Estimates for ideal, clean interfaces

estimated r2SCAN+rVV10 gives YIr₂ (110) [Fd-3m] on top of praseodymium aluminate (11-20) [R-3c] (remark: this method failed a lab check: work of separation) a separation work of 2.2 J m-2. estimated r2SCAN+rVV10 predicts that Pt₅Se₄ (001) [P2₁/c] on top of molybdenum digermanide (001) [Pnma] has a separation work of 2 J m-2. estimated r2SCAN+rVV10 gives copper germanium telluride (121) [Imm2] on top of HfW₂ (111) [Fd-3m] a separation work of 3.3 J m-2. estimated r2SCAN+rVV10 gives titanium monosilicide (110) [Pnma] on top of V₈N (110) [P4₂/mnm] a separation work of 4.3 J m-2. estimated r2SCAN+rVV10 gives Fm-3m Co2MnAl(110) on Im-3m Mo(111) a separation work of 4.3 J m-2. estimated r2SCAN+rVV10 gives P4/mmm CoPt(100) on F-43m AgI(110) (remark: this method failed a lab check: work of separation) a separation work of 1.4 J m-2. estimated r2SCAN+rVV10 gives dirhodium phosphide (110) [Fm-3m] on top of dinickel silicide (101) [Pnma] a separation work of 3.6 J m-2. estimated r2SCAN+rVV10 predicts that lead metaantimonate (10-12) [P-31m] on top of SrTiN₂ (001) [P4/nmm] has a separation work of 1.5 J m-2. estimated r2SCAN+rVV10 predicts that magnesium antimonate (100) [P4₂/mnm] on top of lanthanum oxybromide (001) [P4/nmm] has a separation work of 0.3 J m-2. estimated r2SCAN+rVV10 gives LaCuO₃ (01-12) [R-3c] on top of palladium monotelluride (10-10) [P6₃/mmc] a separation work of 1.5 J m-2. estimated r2SCAN+rVV10 predicts that the aluminum (111)/ceria (111) (fluorite type) interface (remark: this method failed a lab check: a work of adhesion's change between two substrates) has an ideal work of separation (W_sep) of 1.8 J m-2. estimated r2SCAN+rVV10 gives Pd₃Sn (100) [Pm-3m] on top of SrNbO₃ (010) [Pnma] a separation work of 2.7 J m-2.